Machine-learning estimates, not calculations

Formula; Theory; Remark; Result
thortveitite-type Sc2Si2O7(110) with an Y(0001) overlayer; ML-r2SCAN+rVV10; this method failed a lab check: a work of adhesion's change between two substrates; ideal work of separation (W_sep) 1.6 J/m²
TaTe2(20-1) covered by Tc(0001); ML-r2SCAN+rVV10; -; separation work 1.67 J/m²